Machine-learning estimates, not calculations

surrogate HSE06 gives the P_Al-Cl_i complex in α-Al2O3 (remark: shallow levels aren't counted) a position of the -3/-5 level above the VBM of 7.74 eV.

ML-estimated HSE06 predicts that the Mn_Mg-V_Mg pair in B1 MgO (remark: shallow levels aren't counted) has a -1/-2 ionization level above the VBM of 3.42 eV.